Machine-learning estimates, not calculations

estimated HSE06 run on 2H-WSe2, Mg dopant on a W site paired with a Mg dopant on a W site (Mg_W–Mg_W) finished: complex binding energy (Mg_W^-1 + Mg_W^0 → (Mg_W–Mg_W)^-1, energy cost of separating the pair) = 1.35 eV
surrogate HSE06 run on 4H-SiC, Hf dopant on a C site paired with a B dopant on a Si site (Hf_C–B_Si) (remark: shallow levels aren't counted) finished: (+2/+1) level relative to the valence band maximum = 0.35 eV
ML-HSE06 run on cubic In2O3, Co interstitial paired with a Se dopant on an O site (Co_i–Se_O) finished: complex binding energy (neutral pair from neutral constituents, energy cost of separating the pair) = 0.13 eV
ML-predicted HSE06 run on monoclinic ZrO2 (space group P21/c), W dopant on a Zr site paired with a La dopant on a Zr site (W_Zr–La_Zr) finished: complex binding energy (La_Zr^-1 + W_Zr^+2 → (La_Zr–W_Zr)^+1, energy cost of separating the pair) = 0.67 eV
surrogate HSE06 run on alpha-quartz SiO2 (space group P3221), B on Si's site next to Li on Si's site (remark: shallow levels aren't counted) finished: (-1/-2) level's depth below the conduction band minimum = 4.2 eV
surrogate HSE06 run on cubic Sc2O3, N interstitial paired with an In dopant on a Sc site (N_i–In_Sc) finished: complex binding energy (In_Sc^0 + N_i^+3 → (In_Sc–N_i)^+3, energy cost of separating the pair) = 0.41 eV
ML-HSE06 run on zinc-blende ZnS (space group F-43m), Fe dopant on a Zn site paired with an As dopant on a Zn site (Fe_Zn–As_Zn) finished: complex binding energy (As_Zn^-1 + Fe_Zn^0 → (As_Zn–Fe_Zn)^-1, energy cost of separating the pair) = 0.28 eV
ML-HSE06 run on zinc-blende SiGe (space group F-43m), Be on Ge's site next to Li on Ge's site, an ordered alloy finished: complex binding energy (Be_Ge^-2 + Li_Ge^0 → (Be_Ge–Li_Ge)^-2, energy cost of separating the pair) = 0.33 eV
estimated HSE06 run on wurtzite GaN (space group P63mc), Na interstitial paired with a F dopant on a N site (Na_i–F_N) finished: complex binding energy (Fermi energy at the conduction band edge, energy cost of separating the pair) = 0.44 eV
estimated HSE06 run on ordered Hf0.5Zr0.5O2 (space group Pc), Lu dopant on a Hf site paired with Hf on the Zr site (Lu_Hf–Hf_Zr), ordered alloy (remark: shallow levels aren't counted) finished: (+1/0) level relative to the valence band maximum = 0.56 eV
ML-estimated HSE06 run on CuAu-I ordered In0.5Ga0.5As (space group P-4m2), Zr dopant on a Ga site paired with a Sc dopant on a Ga site (Zr_Ga–Sc_Ga), ordered alloy finished: complex binding energy (Sc_Ga^0 + Zr_Ga^+1 → (Sc_Ga–Zr_Ga)^+1, energy cost of separating the pair) = 0.03 eV
estimated HSE06 run on m-HfO2, Co interstitial paired with a Ca dopant on a Hf site (Co_i–Ca_Hf) finished: complex binding energy (Ca_Hf^-2 + Co_i^-1 → (Ca_Hf–Co_i)^-3, energy cost of separating the pair) = 0.07 eV
ML-predicted HSE06 run on hexagonal La2O3 (space group P-3m1), Na interstitial paired with a Ge dopant on a La site (Na_i–Ge_La) finished: complex binding energy (Ge_La^-1 + Na_i^+1 → (Ge_La–Na_i)^0, energy cost of separating the pair) = 0.56 eV
estimated HSE06 run on hafnon (HfSiO4), Nb dopant on a Hf site paired with an Al dopant on a Hf site (Nb_Hf–Al_Hf) finished: complex binding energy (Fermi energy at the valence band edge, energy cost of separating the pair) = -0.24 eV
surrogate HSE06 run on cubic BN, H interstitial paired with an In dopant on a B site (H_i–In_B) (remark: shallow levels aren't counted) finished: (+1/-1) level's depth below the conduction band minimum = 1.77 eV
surrogate HSE06 run on rutile TiO2 (space group P42/mnm), Ga dopant on a Ti site paired with a C dopant on an O site (Ga_Ti–C_O) (remark: shallow levels aren't counted) finished: (+5/+3) level relative to the valence band maximum = 2.09 eV
surrogate HSE06 run on calcium fluoride (CaF2) (space group Fm-3m), interstitial As diffusion, fluorite-type, q=+3 finished: migration barrier = 1.98 eV
ML-predicted HSE06 run on zinc-blende InP (space group F-43m), Te dopant on a P site paired with a Ga dopant on a P site (Te_P–Ga_P) (remark: shallow levels aren't counted) finished: (+1/0) level relative to the valence band maximum = 0.62 eV
ML-predicted r2SCAN run on Ga2O3 (space group C2/m), vanadium migration by the interstitial mechanism, β-phase, charge +2 finished: migration barrier = 0.82 eV
estimated HSE06 run on zinc-blende GaAs, vanadium interstitial paired with a S dopant on an As site (remark: shallow levels aren't counted) finished: (+1/0) level relative to the valence band maximum = 1.11 eV
ML-HSE06 run on diamond cubic Si (space group Fd-3m), Cd on Si's site next to interstitial Fe finished: complex binding energy (Cd_Si^-1 + Fe_i^+1 → (Cd_Si–Fe_i)^0, energy cost of separating the pair) = 1.16 eV
surrogate HSE06 run on alpha-Al2O3, Sb dopant on an Al site paired with a Ca dopant on an Al site (Sb_Al–Ca_Al) finished: complex binding energy (Ca_Al^-1 + Sb_Al^-2 → (Ca_Al–Sb_Al)^-3, energy cost of separating the pair) = -0.38 eV
ML-HSE06 run on wurtzite ZnO (space group P63mc), N dopant on an O site paired with a Mo dopant on a Zn site (N_O–Mo_Zn) finished: complex binding energy (Fermi energy at the conduction band edge, energy cost of separating the pair) = 1.13 eV
estimated HSE06 run on indium gallium zinc oxide (InGaZnO4) (space group P2/m), H interstitial paired with a Ca dopant on an In site (H_i–Ca_In), ordered alloy finished: complex binding energy (Ca_In^0 + H_i^+1 → (Ca_In–H_i)^+1, energy cost of separating the pair) = 0.38 eV